Rough figures, taken from calculations and perturbed at random

Formula, Symmetry, System, Method, Remark, Result
beta-Ga2O3, -, "complex of indium on the gallium site and an extra, interstitial oxygen atom", approximate HSE06, -, "+1/0 level, VBM-referenced 1.46 eV"
ferroelectric orthorhombic HfO2, -, N on O's site next to Sr on Hf's site, approximate HSE06, -, ε(-2/-3) − E_V 2.85 eV
corundum (Al2O3), -, C on the O site next to a Ca_Al substitution, approximate HSE06, -, -1/-2 ionization level above the VBM 4.81 eV
rock-salt MgO, -, Al on the Mg site paired with Ti replacing a Mg atom, approximate HSE06, -, +2/+1 charge-state transition energy above the VBM 4.36 eV
alpha-quartz SiO2, P3221, N_O-Sn_Si pair, approximate HSE06, the host may rearrange around N_O–Sn_Si(+3); N_O–Sn_Si(+3) may not be converged; the host may rearrange around N_O–Sn_Si(+2), "+3/+2 level, VBM-referenced 0.26 eV"